None of the values below was calculated or measured; each is a machine-learned estimate of what the named method would yield. Some random noise has been added.

The binding energy of the complex (neutral pair from neutral constituents, positive if bound) obtained with ML-predicted HSE06 for Li on Si's site next to interstitial W in diamond cubic Si (Fd-3m) is about 2.5 eV.
As for nitrogen at an interstitial site held at a complex of one vacancy and one P on adjoining lattice sites in α-Ge, the trap binding energy (last interstitial only, all species neutral, positive if trapped) with ML-predicted HSE06 comes out at 3.1 eV.
The ML-predicted HSE06 number for the trapping energy (energy released when the neutral cluster binds one more neutral interstitial) of one cobalt atom in an interstitial position held at a vacancy with two Ga on neighbouring lattice sites in diamond cubic silicon (Fd-3m) is 2.56 eV.
The E_bind (neutral pair from neutral constituents, positive means attraction) that ML-predicted HSE06 assigns to the complex formed by a copper interstitial and a nickel interstitial in zinc-blende SiGe (#216, long-range-ordered alloy) is about 0.3 eV.
In this work, the binding energy (positive if they attract) (between neutral defects) for the V_Si–Oᵢ center in zinc-blende SiGe (alloy with ordered site occupancy) at the ML-predicted HSE06 level is 1.33 eV.
